Estimated by a model fitted to DFT

estimated r2SCAN+rVV10 predicts that the Pd3B(001)/GaP(110) interface (remark: this method failed a lab check: work of separation) has a work of separation of 1.96 J/m².
estimated r2SCAN+rVV10 predicts that Pb(001)/baddeleyite-type ZrO2(−111) (remark: this method failed a lab check: a work of adhesion's change between two substrates) has a work of separation of 0.45 J/m².
estimated r2SCAN+rVV10 predicts that the NbB(010)/MgB4(101) interface (remark: this method failed a lab check: work of separation) has a work of separation of 3.31 J/m².
estimated r2SCAN+rVV10 gives the TaP(001)/Ta4N5(100) interface a work of separation of 3.6 J/m².
estimated r2SCAN+rVV10 predicts that the Rb2HgO2(101)/K2PtS2(001) interface has a work of separation of 0.61 J/m².
estimated r2SCAN+rVV10 gives the LaRu2(110)/K(110) interface a work of separation of 0.87 J/m².
estimated r2SCAN+rVV10 predicts that the Mo(110)/BaBr2(001) interface (remark: this method failed a lab check: work of separation) has a work of separation of 0.77 J/m².
estimated r2SCAN+rVV10 gives the PmPo(100)/ScBO3(10-14) interface (remark: this method failed a lab check: work of separation) a work of separation of 0.75 J/m².
estimated r2SCAN+rVV10 predicts that P63/mmc Ti3AlC2(0001) on I-42m Cu2ZnSiTe4(103) (remark: this method failed a lab check: work of separation) has a work of separation of 2.92 J/m².
estimated r2SCAN+rVV10 gives CuPd(110)/rutile-type GeO2(100) (remark: this method failed a lab check: a work of adhesion's change between two substrates) a work of separation of 0.85 J/m².
estimated r2SCAN+rVV10 predicts that the W2C(111)/BeF2(10-10) interface (remark: this method failed a lab check: work of separation) has a work of separation of 1.07 J/m².
estimated r2SCAN+rVV10 predicts that the Pd2B(010)/InTe(110) interface has a work of separation of 1.52 J/m².
estimated r2SCAN+rVV10 predicts that the ThRh3(100)/BaMoO3(111) interface has a work of separation of 4.07 J/m².
estimated r2SCAN+rVV10 gives Fm-3m Pb(111) on P63/mmc Sc2O2S(0001) (remark: this method failed a lab check: work of separation) a work of separation of 0.5 J/m².
estimated r2SCAN+rVV10 gives the ZrSi2(021)/IrGe(011) interface a work of separation of 2.73 J/m².
estimated r2SCAN+rVV10 predicts that the Zr3Si(100)/cubic LaAlO3(110) interface (remark: this method failed a lab check: work of separation) has a work of separation of 2.26 J/m².
estimated r2SCAN+rVV10 predicts that P6/mmm La10Si8O3(10-10) on Cmcm LaRh(111) has a work of separation of 1.94 J/m².
estimated r2SCAN+rVV10 gives the NbRu(110)/PdSi(101) interface a work of separation of 3.81 J/m².
estimated r2SCAN+rVV10 predicts that the LaPt2(110)/FePd(001) interface has a work of separation of 3.15 J/m².
estimated r2SCAN+rVV10 gives the Ti2AlC(0001)/AlSb(111)B interface (remark: this method failed a lab check: work of separation) a work of separation of 3.28 J/m².
estimated r2SCAN+rVV10 predicts that the ZrSi2(010)/AuBr(001) interface (remark: this method failed a lab check: work of separation) has a work of separation of 1.63 J/m².
estimated r2SCAN+rVV10 predicts that the Ca(111)/YGe(111) interface has a work of separation of 1.42 J/m².
estimated r2SCAN+rVV10 predicts that the Fe2B(001)/ZrC(100) interface has a work of separation of 3.33 J/m².
estimated r2SCAN+rVV10 predicts that the ScPt3(100)/MgF2(100) interface (remark: this method failed a lab check: work of separation) has a work of separation of 0.99 J/m².